crystal; space group; system; method; remark; result
Co(0001)/W₂C(101) interface; -; -; ML-r2SCAN+rVV10; this method failed a lab check; interfacial cleavage energy 4.16 J m-2
Li3Ho2P5Se14; P63mc; -; ML-r2SCAN+rVV10; -; effective mass of electrons 1.51 m0
a-Si₀.₄₂Al₀.₄Sr₀.₁₈O₁.₆₂; -; -; ML-r2SCAN; a learned potential made the glass; formation energy per atom -3.11 eV/atom
NNbTi₃(110) surface; Pm3̄m, no. 221; -; ML-r2SCAN; -; surface energy γ 2.51 J m-2
V4ZnAl5; P4/mmm; -; ML-r2SCAN; -; ΔH_f -0.27 eV/atom
VPt on a CdTe(001) substrate; -; -; ML-r2SCAN with HSE06 band edges; this method failed a lab check; Schottky barrier to the conduction band 0.58 eV
LaO₂Ru₃Sc₄Sr₂; I4/mmm, no. 139; -; ML-r2SCAN; -; bulk elastic modulus 78 GPa
a-Y₀.₄₄Si₀.₄₂Al₀.₁₄O₁.₇₁; -; -; ML-r2SCAN; a learned potential made the glass; predicted E_g (with band tails) 4.61 eV
ordered Ga₀.₂₅Al₀.₇₅P; P4̄3m, no. 215; neutral P monovacancy (V_P), P-rich; ML-r2SCAN; -; formation enthalpy 4.57 eV
TlGeAsO6; P321; -; ML-r2SCAN+rVV10; -; predicted E_gap 1.28 eV
BaMo₄O₁₆P₂; I4̄2m, no. 121; Nb substituting for Mo (Nb_Mo); ML-HSE06; further charges may be stable; E(−/0) - E_VBM 2.32 eV
Al₂Ga₂La₂O₉; Pbam, no. 55; -; ML-r2SCAN; -; hole mass 4.0 m0